ML-r²SCAN predicts that ZrRhIrIn (I-4m2, tetragonal) has a shear modulus μ of 88 GPa. ML-r²SCAN predicts that Mg4In6Sb12Te (I-43m, cubic) has a shear modulus μ of 15.9 GPa. ML-r2SCAN+rVV10 predicts that AgSn2Si3 (R3m, rhombohedral) has a shear modulus μ of 30.2 GPa. ML-r²SCAN gives La3InCrS7 (P1, triclinic) a shear modulus μ of 25.8 GPa.